## RbLi6SbO6 [R-3m]
ML-r²SCAN results
estimated bandgap energy: 4.04 eV

## SrRhSiN [P4/nmm]
ML-r²SCAN results
E_form: -1.13 eV atom⁻¹

## Ti4Tl3Ga3Te12 [Ibam]
ML-r²SCAN+rVV10 results
shear modulus: 14.9 GPa

## Th3Sb2F6 [P-62m]
ML-r²SCAN+rVV10 results
effective mass of holes: 0.59 m_0

## Hf2NbAl2NiMo [Imm2]
ML-r²SCAN results
bare plasma frequency ωpl: 2.97 eV

## Na2Ba3Zr(PO4)4 [P-3]
ML-r²SCAN results
electron effective mass m*: 6.1 m_0

## Ta3V(PO4)6 [P1]
ML-r²SCAN+U results
electron effective mass m*: 12.0 m_0

## Sc3In/silicon(110) Schottky contact
ML-r²SCAN with HSE06 band edges results
remark: this method failed a lab check
electron injection barrier: 0.28 eV

## NiBeAs [F-43m], (110) surface
ML-r²SCAN results
work function φ: 4.85 eV

## Ca3Y3ScS8 [R-3m]
ML-r²SCAN results
estimated bandgap energy: 0.00 eV

## Y4V2Se11 [P-1]
ML-r²SCAN+rVV10 results
effective mass of holes: 1.56 m_0

## TiAu5Sb [P4/mmm]
ML-r²SCAN results
estimated bandgap energy: 0.00 eV

## Au2SiTe3 [Cmc21], (100) surface
ML-RPBE results
RPBE adsorption energy of H: 0.83 eV

## GaZrTaO6 [P321]
ML-r²SCAN results
estimated bandgap energy: 4.08 eV

## Sc2Cr3Al [R-3m]
ML-r²SCAN results
E_form: -0.10 eV atom⁻¹

## lithium triniobate [Cmcm], Mg dopant on a Li site, in the growth regime where the defect forms most readily
ML-r²SCAN with HSE06 band edges results
remark: further charges may be stable
defect formation energy at mid-gap: -1.20 eV

## ordered Mg0.125Zn0.875O [F-43m]
ML-r²SCAN, quasi-harmonic to first order results
r²SCAN orientation-averaged coefficient of linear thermal expansion at 300 K: 4.2 ppm/K

## Ir2Si(001) [Pnma] contact to ScAl3N4(010) [Cm] [wurtzite (11-20)]
ML-r²SCAN+rVV10 with HSE06 band edges results
remark: this method failed a lab check
electron injection barrier: 2.56 eV

## B2Te2SO6 [C222], (101) surface
ML-r²SCAN+rVV10 results
ionization energy: 6.07 eV

## BaAc2BeS5 [I4/mcm], Tl dopant on a Be site
ML-r²SCAN+rVV10 with HSE06 band edges results
remark: further charges may be stable
transition level ε(-1/0) measured from the VBM: 1.60 eV

## a-(Bi2O3)0.361(PbO)0.639
ML-r²SCAN+rVV10 results
remark: a learned potential made the glass
formation energy per atom (E_form): -1.22 eV atom⁻¹

## Be6SiC [P-1], (001) surface
ML-r²SCAN results
work function φ: 4.42 eV

## BaLa2SiN4 [Cmcm]
ML-r²SCAN results
electron effective mass m*: 0.60 m_0

## a-(SiO2)0.859(Al2O3)0.087(TiO2)0.054
ML-r²SCAN results
remark: a learned potential made the glass
static dielectric constant ε0: 4.45